# Neural-network predictions for real and hypothetical materials

Compound & Symmetry & Case & Method & Remark & Result \\
\hline
Pnnm CuSe2(010) on R-3m CuInO2(01-12), fit 2 & - & - & ML-r2SCAN+rVV10 & this method failed a lab check & ideal work of separation 0.6 J/m2 \\
P63/mmc Nb4AlC3(0001) on Fm-3m Li3Sb(100) & - & - & ML-r2SCAN+rVV10 & this method failed a lab check & ideal work of separation 1.7 J/m2 \\
amorphous Sb$_{0.24}$Se$_{0.59}$S$_{0.17}$ & - & - & ML-r2SCAN+rVV10 & a learned potential made the glass & mass per unit volume 4.6 g cm⁻³ \\
rhombohedral NiPdO$_{3}$ (nickel palladium oxide) & R-3 & (01-12) surface plane, from the bulk band edges & ML-HSE06 hybrid DFT & - & ionisation energy 7.1 eV \\
triclinic C$_{2}$H$_{5}$KN$_{3}$O$_{3}$PSe$_{2}$ & P-1 & - & ML-r2SCAN and r2SCAN+rVV10 & - & static dielectric constant κ 5.2 \\
β-Al$_{0.25}$In$_{0.25}$Ga$_{1.5}$O$_{3}$/β-(Al$_{0.625}$Ga$_{0.375}$)$_{2}$O$_{3}$, strained to β-Ga$_{2}$O$_{3}$ (−201) & - & - & an ML model of a dielectric-dependent hybrid with spin–orbit coupling & this method failed a lab check & valence band lineup (β-Al$_{0.25}$In$_{0.25}$Ga$_{1.5}$O$_{3}$ measured from β-Al$_{1.25}$Ga$_{0.75}$O$_{3}$) 0.4 eV \\
amorphous Si88Fe12 oxynitride with 47% N & - & - & ML-r2SCAN with HSE06's shift & a learned potential made the glass; this method failed a lab check & predicted Tauc-plot optical bandgap 4.1 eV \\
bilayer Cu3Se2O6I2 & - & - & ML-r2SCAN+rVV10 & this method failed a lab check & W$_{sep}$ 0.26 J/m2 \\
amorphous In$_{0.77}$Zn$_{0.19}$Sn$_{0.04}$O$_{x}$ & - & - & ML-r2SCAN+rVV10 & a learned potential made the glass & tensile modulus 108 GPa \\
orthorhombic AgCr$_{3}$TiTa$_{3}$S$_{14}$ & Pma2 & - & ML-r2SCAN meta-GGA & - & E$_{form}$ -1.1 eV/atom \\
Rb2KAlH6 & I-42d & - & ML-r2SCAN meta-GGA & - & hole effective mass 1.9 mₑ \\
amorphous Al62Mg19Sc19 oxide & - & - & ML-r2SCAN meta-GGA & a learned potential made the glass & energy of formation (E$_{form}$) -3.2 eV/atom \\
bilayer PdSeO$_{3}$ & - & - & ML-r2SCAN+rVV10 & this method failed a lab check & W$_{sep}$ 0.41 J/m2 \\
ZrSe$_{2}$(0001)/GaAs(110) junction & - & - & ML-r2SCAN+rVV10 with HSE06 band edges & - & valence band lineup (ZrSe$_{2}$ measured from GaAs) -0.5 eV \\
monoclinic MnNb$_{2}$O$_{6}$ (manganese niobium oxide) & C2/m & - & ML-r2SCAN+U & - & electron effective mass m* 2.3 mₑ \\
Li2Cr2AsS6 & C2/m & - & ML-r2SCAN and PBEsol+U & - & electronic dielectric constant 11 \\